Estimates, from a fitted model

# ML-estimated band gap energy [eV]; ML-estimated modulus of compression [gigapascals]; ML-estimated volume per atom [Å³]
Ga2FePb3O7: 2.19, 73, 15.5
Na2ZnGe2Te6: 1.09, 21, 31
CuGa0.17In0.83Te2: 1.05, 44, 29
H6MnBr6O20: 2.80, 20, 13.0
Ba0.99Ge0.01S3: 2.53, 37, 25
Rb0.1Cs1.9TeBr4I2: 1.79, 14, 39
R-3 AsBiS3: 1.47, 30, 24
Si6H2O13: 8.17, 52, 11.5
GaAs0.94Bi0.06: 1.04, 73, 23
Li3As2Al: 1.87, 44, 17.8
Pb0.75Ba0.25O: 2.69, 33, 20
Pt0.6Ti0.4S3: 1.03, 37, 19.9
KSn2F5: 4.58, 21, 18.4
HoGa3Cl12: 5.68, 12, 29
La0.08Dy0.92VO4: 3.64, 130, 13.6
CsMg4Al5S12: 4.17, 39, 22
Sr0.28Ba1.72CaWO6: 3.58, 120, 14.8
Ce0.89Nd0.11O1.9: 3.19, 190, 13.6
HSe2As: 1.98, 15, 22
KB4.5N0.5PbO9: 3.10, 42, 12.4
Al0.54Ga0.46N: 4.63, 210, 10.9
Al2Ag4Ge2Se9: 1.98, 50, 24
Mg1.5Cd1.5P2: 1.42, 61, 21
SnSe0.8S0.2: 0.90, 35, 26